Within ML-r²SCAN, HfP2O6 (P21) (at 300 K) is found to have a lattice contribution to thermal conductivity in the isotopically pure limit of 3.07 W/m·K.

Within ML-r²SCAN, La2Mg4PdPt (Amm2) is found to have an electron-phonon resistivity at 300 K of 48 micro-ohm cm.

P4/mbm Hf3Ge2(100) on P-3m1 La2O2S(0001), fit 2 was studied in ML-r²SCAN+rVV10 with HSE06 band edges (remark: this method failed a lab check), where its electron barrier height equals 0.74 eV.

CdHfO3 (R-3c) (temperature: 300) was studied in ML-r²SCAN, where its isotopically pure average lattice thermal conductivity at 300 K (r2SCAN, BTE) equals 5.2 W/m·K.

monoclinic CdLiBiS3 (10-1) (P2_1/m, no. 11) (from the bulk band edges) was studied in ML-r²SCAN, where its ionization potential equals 5.38 eV.

Within ML-r²SCAN+rVV10, amorphous Ta60Ga40 oxide (remark: a learned potential made the glass) is found to have a mass density of 6.69 g/cm^3.

The point defect N_O in trigonal Zn7MgO8 (P3m1, no. 156) (under the most favorable growth conditions for the defect) was studied in ML-r²SCAN with HSE06 band edges (remark: further charges may be stable), where its formation energy with the Fermi level at midgap equals 2.43 eV.

Within ML-r²SCAN+rVV10, IrF3 (0001) (R-3c) with a SnO (001) (P4/nmm) overlayer (remark: this method failed a lab check) is found to have a work of separation per unit area of 2.13 J/m2.

Within ML-r²SCAN, monoclinic Cs12O3Te2 (001) (Pm, no. 6) is found to have an electron work function of 1.77 eV.

hexagonal GaAlPd2 (P6_3/mmc, no. 194) was studied in ML-r²SCAN, where its bulk elastic modulus equals 147 GPa.

The point defect V_O^{×} in monoclinic Ca12Sr10O15 (C2/m, no. 12) (under oxygen-rich conditions) was studied in ML-r²SCAN, where its defect formation energy equals 6.73 eV.

Within ML-HSE, orthorhombic FeGaSmRbSe4 (Cmcm, no. 63) (remark: 4f levels left out) is found to have a predicted electronic band gap of 1.39 eV.

Within ML-r²SCAN, the (0001) surface of PrH3 (P-3c1) is found to have a surface energy of 0.59 J/m2.

amorphous Nb16.8Ti13.7O69.5 was studied in ML-r²SCAN+rVV10 (remark: a learned potential made the glass), where its mass density equals 4.22 g/cm^3.

amorphous B18.6Ca14.9Si7.9O58.6 was studied in ML-r²SCAN with HSE06's shift (remark: a learned potential made the glass; this method failed a lab check), where its predicted optical band gap (Tauc) equals 6.74 eV.

monoclinic Sr4Te3S4O16 (Pm, no. 6) was studied in ML-r²SCAN, where its valence-band hole effective mass equals 5.3 mₑ.

Within ML-r²SCAN+rVV10 with HSE06 band edges, a Ce (001)/fluorite-type PbF2 (111) stack is found to have an electron barrier height of 1.64 eV.

Within ML-r²SCAN+rVV10, amorphous Al23Zr7.8Si6.3O62.8 (remark: a learned potential made the glass) is found to have a formation energy relative to the pure elements of -3.26 eV atom⁻¹.

amorphous Al17.5Si14.1Y5.6O62.8 was studied in ML-r²SCAN (remark: a learned potential made the glass), where its energy of formation (E_form) equals -3.15 eV atom⁻¹.

Within ML-r²SCAN+U, Y4V4Bi3TeO24 (Pm) is found to have an effective mass of electrons of 7.3 mₑ.

the interface of Si0.71875Ge0.21875Sn0.0625 with AlxGa1−xAs (x = 0.75) grown on GaAs(110) was studied in ML-HSE06+SOC (remark: this method failed a lab check), where its Ec(Al0.75Ga0.25As) - Ec(Si0.71875Ge0.21875Sn0.0625) equals 0.39 eV.

Within ML-r²SCAN, orthorhombic VTiAgO5 (100) (P2_12_12_1, no. 19) (from the bulk band edges) is found to have an ionization potential of 6.79 eV.

Within ML-r²SCAN+rVV10 with HSE06 band edges, LiF (100) (Fm-3m) deposited on MgB4 (100) (Pnma) is found to have an Ev(LiF) - Ev(MgB4) of -7.08 eV.

Interstitial Li in RaCeN2 (Cm) was studied in an ML model of the study of a defect (r²SCAN, against HSE06's band edges) (remark: further charges may be stable), where its defect formation enthalpy at mid-gap EF under the growth conditions most favourable to the defect equals 0.66 eV.

The (11-2) surface of Ti3Ta2Mo (P21/m) was studied in ML-r²SCAN, where its electron work function equals 4.56 eV.

Within ML-r²SCAN, amorphous Zn46Hf30S24 oxide (remark: a learned potential made the glass) is found to have a DC dielectric constant of 12.0.

Within ML-HSE, interstitial K in K2Sr7Te8 (P-3m1) (remark: further charges may be stable) is found to have a (0/−) charge transition level above the VBM of 2.75 eV.

Within ML-r²SCAN+rVV10 with HSE06 band edges, P-6m2 WC(10-10) on Fm-3m CaO(100) (remark: this method failed a lab check) is found to have an electron barrier height of 4.24 eV.

Within ML-r²SCAN, rhombohedral Pt2Ni3 (0001) (R-3m, no. 166) is found to have an adsorption energy E_ads of F at the r2SCAN level of 0.94 eV.

hexagonal SnInBa (10-12) (P6_3/mmc, no. 194) was studied in ML-r²SCAN, where its electron work function equals 3.39 eV.

orthorhombic Au16Ga9Li8Ba3 (Cmcm, no. 63) was studied in ML-GGA-PBEsol, where its shear modulus equals 25.2 GPa.

Within ML-r²SCAN+rVV10 with HSE06 band edges, ML MoSi2N4 in contact with V (110) (remark: this method failed a lab check) is found to have an electron barrier height of 0.06 eV.